ML estimates for known or invented materials:

With ML-r²SCAN, we obtain for a ReO3 contact on Si(100) an interface energy of -3.0 J/m².
Calculations on the Mo3Co/a-HfO2 interface with ML-r²SCAN (remark: a learned potential made the glass) yield a unrelaxed work of separation of 2.7 J/m².
With ML-r²SCAN, we obtain for VP on GaN(000-1) an interface energy of 1.4 J/m².
With ML-r²SCAN+rVV10, we obtain for amorphous Ag28Zr25Te47 (remark: a learned potential made the glass) a Young's modulus of 43 GPa.
With ML-r²SCAN, quasi-harmonic to first order, we obtain for MnSO4 (space group No. 2) a mean linear thermal expansion at 300 K by r2SCAN of 12 10⁻⁶/K.
Calculations on a dilute Nb impurity in Pd (space group No. 225) with ML-r²SCAN yield a heat of solution from its element of -2.6 eV.
With ML-r²SCAN, we obtain for the (111) surface of RhP2 (space group Fm-3m) a surface energy of 0.7 J/m2.
With ML-r²SCAN+rVV10 with HSE06 band edges, we obtain for Cmc21 Si2N2O(010) on I-42d CuInS2(101), fit 2 a valence offset (film less substrate) of -1.7 eV.
With ML-r²SCAN+rVV10, we obtain for P63/mmc Hf(0001) on F-43m AlSb(111)B, fit 2 (remark: this method failed a lab check) a work of separation of 2.8 J/m².
With ML-r²SCAN with HSE06 band edges, we obtain for Ir on Sr's site in BaSr4Au2O8 (space group I4/mmm) (in the growth that favours it most) (remark: further charges may be stable) a formation energy with Fermi level in mid gap of 4.1 eV.
With ML-r²SCAN, we obtain for Ag2MgGeTe4 (space group No. 121) a predicted band gap of 0.3 eV.
Calculations on amorphous Al56Ru32Ta12 oxide with an ML model of a learned potential yield a density of 4.3 g/cm³.
With ML-r²SCAN+U, we obtain for SrMn2(PO4)2 (space group No. 15) a mean electron effective mass of 0.5 m_e.
With ML-r²SCAN, we obtain for Cs2Li4Tb2In2S9 (space group No. 11) (calculated at 300 K) an isotopically pure lattice thermal conductivity of 1.2 W/(m K).
Calculations on La2MnCuSi3O12 (space group P-1) with ML-r²SCAN yield a predicted band gap of 1.1 eV.
Calculations on YIrAl6 (space group No. 123) with ML-r²SCAN yield a formation energy of -0.6 eV/atom.